* Zn2GaCr3Se8 (space group R-3m, #166): ML-DFT-r2SCAN 44 component of the elastic stiffness tensor in Voigt notation 33.2 GPa